These calculated values have been blurred a little, so none is exact

Calculations on the N–N complex (NO–NO) in monoclinic zirconia (P2_1/c) with approximate HSE06 hybrid DFT yield a complex binding energy (positive means attraction) for N(O)′ + N(O)^•• ⇌ (N(O)-N(O))^• of 2.82 eV.